Surrogate-model predictions

estimated r2SCAN gives N on interstitial sites in Co [P63/mmc] (hcp) a kinetic barrier to long-range diffusion of 1.2 eV.
ML-estimated r2SCAN gives Cl on Ta moving with a neighbouring V_Ta in Ta [Im-3m] (bcc) a long-range migration barrier of 1.14 eV.